# Machine-learning estimates

## LiAl2O2N [Pmc21], (010) surface, from the bulk band edges
ML-HSE06 results
ionization potential: 6.7 eV

## triclinic Fr2LiNbS4 [P-1], (11-2) surface plane, from the bulk band edges
ML-HSE06 results
ionization potential: 5.8 eV

## monoclinic Hf2TiO6 [C2/m], (010) surface plane, from the bulk band edges
ML-r2SCAN results
ionization potential: 7.1 eV

## tetragonal beryllium hypophosphite [P41212], (210) surface plane, from the bulk band edges
ML-HSE06 results
ionization potential: 7.9 eV

## CuInAl4S8 [F-43m], (110) surface, from the bulk band edges
ML-r2SCAN results
ionization potential: 5.9 eV

## Ag2Cu2SeO6 [C2/m], (001) surface, from the bulk band edges
ML-HSE06 results
ionization potential: 4.3 eV

## ScAl6N7 [P63], (10-10) surface, from the bulk band edges
ML-HSE06 results
ionization potential: 6.1 eV

## tetragonal NaLiGeWN4 [I-4], (130) surface plane, from the bulk band edges
ML-HSE06 results
ionization potential: 5.8 eV

## rhombohedral tellurium dioxide [R-3m], (01-18) surface plane, from the bulk band edges
ML-HSE06 results
ionization potential: 6.1 eV

## monoclinic Ba6La2Ga4O15 [Cc], (010) surface plane, from the bulk band edges
ML-HSE06 results
ionization potential: 5.0 eV

## triclinic Na2Mg5Si4O14 [P-1], (01-1) surface plane, from the bulk band edges
ML-HSE06 results
ionization potential: 7.2 eV

## triclinic Sr3ZrO5 [P1], (1-11) surface plane, from the bulk band edges
ML-r2SCAN results
ionization potential: 4.3 eV

## monoclinic YBiO3 [Cc], (11-1) surface plane, from the bulk band edges
ML-HSE06 results
ionization potential: 6.0 eV

## monoclinic Sn2SeS [P21/m], (100) surface plane, from the bulk band edges
ML-HSE06 results
ionization potential: 4.7 eV

## CuScSe2 [P63/mmc], (11-22) surface, from the bulk band edges
ML-HSE06 results
ionization potential: 5.4 eV

## orthorhombic SrSc2TiS6 [Pnma], (010) surface plane, from the bulk band edges
ML-r2SCAN+rVV10 results
ionization potential: 5.8 eV